{"formula": "single-layer α-In2Se3 (tetrahedral In down) on an As(01-12) electrode", "xc": "ML-r2SCAN+rVV10 with HSE06 band edges", "remark": "this method failed a lab check", "n-type Schottky barrier height [eV]": 0.5}